- Si38H8Cl20Mo2N2O8 (P-1): ML-r²SCAN+rVV10 shifted to the HSE06 gap photovoltaic efficiency limit of a 0.5 μm film from direct optical transitions 15.4 %
- ZnSb8Pd7F8 (R-3m): ML-r²SCAN+rVV10 crystal density 7.36 g/cm³
- LiY2AgTe4 (P21): ML-r²SCAN with spin–orbit coupling energy separation of the spin-split conduction bands 0.1 meV
- Au2GaAlSe4 (I-4): ML-r²SCAN+rVV10 shifted to the HSE06 gap double refraction at long wavelengths 0.041